Estimated by a model fitted to DFT

We ran ML-estimated r2SCAN+rVV10 on an orthorhombic V6Si5(010)/rhombohedral GaF3(10-14) stack (remark: this method failed a lab check: work of separation) and found that its work of separation is 1.93 J/m².
When Fm-3m Cu(111) on Cc Cu2GeS3(010) is calculated with ML-estimated r2SCAN+rVV10 (remark: this method failed a lab check: work of separation), the work of separation is 1.59 J/m².
When an orthorhombic RuSb2(110)/tetragonal MgSb2O6(001) stack is calculated with ML-estimated r2SCAN+rVV10, the work of separation is 1.72 J/m².
When a cubic AuZn(100)/hexagonal Ti2AlC(0001) stack is calculated with ML-estimated r2SCAN+rVV10, the work of separation is 3.77 J/m².